Surrogate-model predictions

## baddeleyite-type HfO2, Ta occupying one Hf site adjacent to substitutional I on the O site
ML-predicted HSE06 results
binding energy (positive if they attract) (I_O(-1) + Ta_Hf(-1) → I_O–Ta_Hf(-2)): 0.91 eV

## 4H-SiC, nearest-neighbor pair of a Ni interstitial and a Be atom occupying a Si site
ML-predicted HSE06 results
binding energy (positive if they attract) (Fermi level at mid-gap): 1.61 eV